These calculated values have been blurred a little, so none is exact

formula & symmetry & case & functional & remark & result \\
\hline
ferroelectric orthorhombic HfO2 & - & Ta atom occupying a Hf lattice site neighboring an Y atom occupying a Hf lattice site & approximate HSE06 hybrid DFT & some electrons of Ta_Hf–Y_Hf(-6) may be the host's own; Ta_Hf–Y_Hf(-6) may not be converged; some electrons of Ta_Hf(-5) may be the host's own; Ta_Hf(-5) may not be converged & binding energy for (Ta_Hf–Y_Hf)^6- formed from Ta_Hf^5- + Y_Hf^- (positive = bound) -0.41 eV \\
alpha-quartz GeO2 & P3121, trigonal & Si atom occupying a Ge lattice site neighboring a vacancy on the O sublattice & approximate HSE06 hybrid DFT & - & binding energy for (Si_Ge–V_O)^0 formed from Si_Ge^0 + V_O^0 (positive = bound) -0.95 eV \\
beta-Ga2O3 & - & S atom occupying an O lattice site neighboring a Sn atom occupying a Ga lattice site & approximate HSE06 hybrid DFT & - & binding energy for (S_O–Sn_Ga)^3+ formed from S_O^2+ + Sn_Ga^+ (positive = bound) -0.83 eV \\
wurtzite GaN & P63mc, hexagonal & As atom occupying a N lattice site neighboring a Ge atom occupying a Ga lattice site & approximate HSE06 hybrid DFT & - & binding energy for p-type limit, E_F = E_v (positive = bound) -0.48 eV \\